Estimates, from a fitted model

# ML-estimated shear modulus G [GPa]; ML-estimated bulk modulus B [gigapascals]
Fe0.84Ni0.16, 68, 146
AlCu2Se, 29, 86
Yb1.98Er0.02Si2O7 (space group C2/m), 65, 147
ruthenium carbide, 160, 314
CoTa2Mn10Si2C3, 110, 189
AlFeB, 110, 169
Al0.8Pd0.632Pt5.688W0.88, 90, 263
Ba2MgSbAs, 20, 33.6
HfGaAg2, 36, 123
EuFe2, 35, 81
LaFe4P9Si3, 110, 145
Na3Mn4Fe2F15, 28, 71
Er0.3Y0.7Cl3, 10, 22.0
Li5ZnBr7, 12, 22.2
Ni4Sb8.54Sn3.46, 40, 77
LaFe4Sb9Sn3, 53, 88
Zr3SiC2, 120, 174
Al0.8In0.2, 21, 68
Ca0.18Mg2.82V2O8, 63, 111
RhFeO3, 80, 220
HoCoTe3, 28, 51
TaMo2, 90, 256
Sn0.8Br0.2O2, 47, 118
Sc2SrAl2O7, 90, 163
MgC0.7Hf0.3O3, 67, 127
Ti3AlGe, 70, 121
AlInZr, 67, 97
Cs3BrO, 7.2, 16.6
CrNiSn, 46, 108
Yb2Zr2O7, 90, 182
BaGeS2O, 18, 34.1
SnHF3, 7.3, 12.1